crystal; space group; theory; remark; result
In₂Cd₂MgLaTe₃P₃; #1; ML-r2SCAN+rVV10; -; bulk modulus 50 GPa
Sm₂Ho₂Ge₆PdPt; #99; ML-r²SCAN; 4f levels left out; predicted energy gap 0.0 eV
rock-salt NbN(100)/ilmenite-type CaSnO₃(0001) interface, fit 2; -; ML-r2SCAN+rVV10; this method failed a lab check; work of separation (WoS) 0.7 J m-2
amorphous Sn9Te91; -; ML-r2SCAN+rVV10; a learned potential made the glass; material density 5.9 g/cm^3
Cr2HgGe4; Pbam; ML-r²SCAN; -; ω_p 2.5 eV
In₀.₆₈₇₅Ga₀.₃₁₂₅As₀.₄₃₇₅Sb₀.₅₆₂₅–In₀.₇₅Al₀.₂₅As₀.₀₆₂₅Sb₀.₉₃₇₅ heterointerface, pseudomorphic on InAs₀.₆₈₇₅Sb₀.₃₁₂₅(001); -; ML-HSE06 + spin-orbit coupling; this method failed a lab check; valence band discontinuity ΔE_v (positive if higher in In₀.₆₈₇₅Ga₀.₃₁₂₅As₀.₄₃₇₅Sb₀.₅₆₂₅) -0.2 eV
Rh₁₂Y₂Ge₇; #174; ML-r²SCAN; -; formation energy per atom -0.7 eV per atom
GaCuGeTe₂Se₂; #5; ML-HSE06; -; predicted energy gap 1.0 eV